Approximate values: calculated results with some random noise added.

Next is the nitrogen-boron pair (N<sub>Ge</sub>–B<sub>Ge</sub>) in diamond-cubic germanium (Fd-3m), where approximate DFT (r2SCAN) puts the E(d = 5.68 Å) − E(nearest pair) for q = 0 (lowest found) at about -0.18 eV.
For the E(d = 4.54 Å) − E(nearest pair) for q = +1 (lowest found) of the silicon-phosphorus pair (Si<sub>Ga</sub>–P<sub>N</sub>) in hexagonal gallium(III) nitride, approximate DFT (r2SCAN) yields about 0.07 eV.
The approximate DFT (r2SCAN) data give the E(d = 4.56 Å) − E(nearest pair) for q = 0 (lowest found) for the yttrium-niobium pair (Y<sub>Zr</sub>–Nb<sub>Zr</sub>) in m-zirconium oxide as 0.02 eV.
We report the approximate DFT (r2SCAN) E(d = 4.31 Å) − E(nearest pair) for q = -1 (lowest found) for the magnesium-gallium pair (Mg<sub>Al</sub>–Ga<sub>Al</sub>) in theta-aluminium oxide as -0.17 eV.
Q: What is the approximate DFT (r2SCAN) E(d = 3.79 Å) − E(nearest pair) for q = +2 (lowest found) for Cl on O's site next to In on Zn's site in wurtzite ZnO (P63mc)? A: -0.30 eV.
When the zirconium-fluorine pair (Zr<sub>Y</sub>–F<sub>O</sub>) in cubic yttrium(III) oxide (Ia-3) is treated with approximate DFT (r2SCAN), the E(d = 4.22 Å) − E(nearest pair) for q = +2 (lowest found) is about -0.26 eV.
For a system consisting of the yttrium-lanthanum pair (Y<sub>Al</sub>–La<sub>Al</sub>) in α-aluminium oxide, the approximate DFT (r2SCAN) E(d = 3.85 Å) − E(nearest pair) for q = 0 (lowest found) is about 0.80 eV.
The table lists the approximate DFT (r2SCAN) E(d = 4.78 Å) − E(nearest pair) for q = +1 (lowest found) for the vacancy-magnesium pair (V<sub>O</sub>–Mg<sub>In</sub>) in cubic indium sesquioxide as 0.5 eV.
Evaluating the E(d = 5.68 Å) − E(nearest pair) for q = +1 (lowest found) for the sulfur-indium pair (S<sub>Ge</sub>–In<sub>Ge</sub>) in diamond-cubic germanium with approximate DFT (r2SCAN) gives about 0.9 eV.
Using approximate DFT (r2SCAN), we find that the E(d = 4.31 Å) − E(nearest pair) for q = +2 (lowest found) for the vacancy-titanium pair (V<sub>O</sub>–Ti<sub>Zr</sub>) in baddeleyite (zirconium oxide) is 0.20 eV.
Density functional theory with approximate DFT (r2SCAN) puts the E(d = 3.56 Å) − E(nearest pair) for q = 0 (lowest found) for the oxygen-magnesium pair (O<sub>C</sub>–Mg<sub>C</sub>) in diamond (carbon) at about 5.16 eV.
Approximate DFT (r2SCAN) puts the E(d = 4.06 Å) − E(nearest pair) for q = -2 (lowest found) for the nitrogen-lanthanum pair (N<sub>O</sub>–La<sub>Zr</sub>) in zirconium orthosilicate (I4<sub>1</sub>/amd) at about -0.44 eV.
For the tin-carbon pair (Sn<sub>Si</sub>–C<sub>Si</sub>) in elemental silicon-I, the E(d = 3.85 Å) − E(nearest pair) for q = 0 (lowest found) at the approximate DFT (r2SCAN) level of theory is 0.14 eV.
